Machine-learning estimates, not calculations

When a film of Sb(0001) on Ta-terminated TaN(10−11) (tungsten carbide structure) is calculated with ML-r²SCAN+rVV10 (remark: this method has passed no lab check, and failed one on pairs that react), the reversible work per unit area to separate the interface into two free surfaces is 2.56 J m-2.